Estimates from a network trained on simulations for known or invented materials (not calculations).

ML-r²SCAN+rVV10 run on Ca₂Si₃S(0001) slab (No. 166) finished: ionization potential = 3.2 eV
ML-r²SCAN run on CaZn₂Te₃(010) slab (No. 44) finished: ionization potential = 5.6 eV
ML-r²SCAN run on Ca₂ZrO₄(110) slab (No. 139) finished: ionization potential = 6.0 eV
ML-r²SCAN+rVV10 run on GeSiS₄(011) slab (No. 14) finished: ionization potential = 6.6 eV
ML-r²SCAN run on Na₃VO₄(101̄3) slab (No. 186) finished: ionization potential = 5.0 eV
ML-r²SCAN+rVV10 run on K8Li7AsP4 (R3), (11-20) surface finished: ionization potential = 2.1 eV
ML-r²SCAN+rVV10 run on YBi₃Se₆(0001) slab (No. 166) finished: ionization potential = 6.4 eV
ML-r²SCAN+U run on Ba₃Mn₂NbO₉(113̄) slab (No. 12) finished: ionization potential = 5.0 eV
ML-r²SCAN+rVV10 run on Rb₃AgAt₄(011̄8) slab (No. 166) finished: ionization potential = 5.0 eV
ML-r²SCAN+rVV10 run on TlPrTe₂(0001) slab (No. 166) (remark: 4f levels left out) finished: ionization potential = 4.0 eV
ML-r²SCAN run on Cd₂BiGaSe₅(010) slab (No. 36) finished: ionization potential = 5.8 eV
ML-r²SCAN run on HfV₄O₁₂(101) slab (No. 60) finished: ionization potential = 8.5 eV
ML-r²SCAN+rVV10 run on Ca2Bi2S5 (P-3m1), (0001) surface finished: ionization potential = 6.8 eV
ML-r²SCAN run on NiGeO₃(110) slab (No. 15) finished: ionization potential = 6.7 eV
ML-r²SCAN run on BeCdTeS(011) slab (No. 24) finished: ionization potential = 5.8 eV
ML-r²SCAN run on ZnBeCrSN₄(010) slab (No. 7) finished: ionization potential = 4.8 eV
ML-r²SCAN run on GdHfTaO₆(110) slab (No. 33) finished: ionization potential = 6.3 eV
ML-r²SCAN run on BaCdGaF₇(010) slab (No. 14) finished: ionization potential = 8.5 eV
ML-r²SCAN run on VIn₂Br₂NO₃(0001) slab (No. 160) finished: ionization potential = 7.3 eV
ML-r²SCAN+rVV10 run on RbZnScS₃(001) slab (No. 63) finished: ionization potential = 5.0 eV
ML-r²SCAN run on Ti₃Sb₈As₁₆F₁₈(011̄) slab (No. 2) finished: ionization potential = 5.3 eV
ML-r²SCAN+D4 run on InCl3 (Cmcm), (100) surface finished: ionization potential = 8.2 eV
ML-r²SCAN run on ZnSnAsP (Cc), (22-1) surface finished: ionization potential = 5.2 eV
ML-r²SCAN run on BaBi₂Te₄(100) slab (No. 14) finished: ionization potential = 5.0 eV
ML-r²SCAN run on Cu3Sn2NbO6 (C2/m), (010) surface finished: ionization potential = 4.7 eV
ML-r²SCAN+rVV10 run on RbBi(101) slab (No. 19) finished: ionization potential = 2.3 eV
ML-DFT-LDA run on Ba₂InAlO₅(101̄2) slab (No. 194) finished: ionization potential = 4.4 eV
ML-GGA-PBEsol run on LiAlMo4O8 (Pmc21), (102) surface finished: ionization potential = 3.8 eV
ML-r²SCAN+rVV10 run on CsNaSbClF₆(010) slab (No. 36) finished: ionization potential = 7.8 eV
ML-r²SCAN run on SrRh₂SnO₆(001) slab (No. 63) finished: ionization potential = 2.0 eV
ML-r²SCAN+rVV10 run on Cs₁₆Hg₅Te₈(112) slab (No. 123) finished: ionization potential = 2.8 eV
ML-r²SCAN+rVV10 run on Ag2MgSnTe4 (Pc), (010) surface finished: ionization potential = 5.4 eV